Estimated by a model fitted to DFT

Q: What does ML-predicted r²SCAN+rVV10 give for Fd-3m Fe3O4(100) on P3121 BaZnO2(01-12) (remark: this method failed a lab check: work of separation)?
A: The ideal work of separation is 1.8 J/m^2.

Q: What does ML-predicted r²SCAN+rVV10 give for Fm-3m YSb (100)/I-42d AgGaSe2 (101) (remark: this method failed a lab check: work of separation)?
A: The ideal work of separation is 0.6 J/m^2.

Task: estimate the ML-predicted r²SCAN+rVV10 result for Fm-3m DyH2(111) on Fm-3m CdF2(111) (remark: this method failed a lab check: work of separation).
Answer: ideal work of separation 2.2 J/m^2

Task: estimate the ML-predicted r²SCAN+rVV10 result for P-3m1 CaO2H2 (0001)/Fdd2 PdF4 (100).
Answer: ideal work of separation 1 J/m^2